| compound | space group | functional | result |
|---|---|---|---|
| VN(100)/ML SnSe$_{2}$ contact | - | ML-r²SCAN+rVV10 | unrelaxed work of separation W$_{sep}$ 0.88 J/m^2 |
| (102)-oriented CaIr$_{3}$PtPb$_{3}$O$_{14}$ surface | P4$_{2}$/mmc | ML-r2SCAN meta-GGA | surface energy γ 1.20 J/m^2 |